A fitted model's guesses (not calculations)

ML-r²SCAN gives AgPtAuO4 [Imma] a hole density of states mass of 3.89 m_e. ML-r²SCAN gives BaRu(AsO3)2 [R-3] a hole density of states mass of 8.3 m_e. ML-r2SCAN+rVV10 predicts that C5H5AuClPO [P-1] has a hole density of states mass of 4.5 m_e. ML-r2SCAN+U gives Rb2Tc3NbO12 [C2/m] a hole density of states mass of 6.0 m_e. ML-r2SCAN+rVV10 gives IrBrI2 [C2/m] a hole density of states mass of 2.00 m_e. ML-r2SCAN+rVV10 predicts that BMoPI2F8 [Immm] has a hole density of states mass of 4.6 m_e. ML-r2SCAN+rVV10 gives C8H8Cl2F2 [P2_1/c] a hole density of states mass of 9.6 m_e. ML-r²SCAN predicts that K2SnO3 [Cmc21] has a hole density of states mass of 11.4 m_e.